Approximate values from a learned model for real and hypothetical materials (not simulated directly)

ZnTe(110) [F-43m]/Mg₂Ge(110) [Fm-3m] stack by ML-r²SCAN+rVV10 with HSE06 band edges → Ev(film) - Ev(substrate) -0.92 eV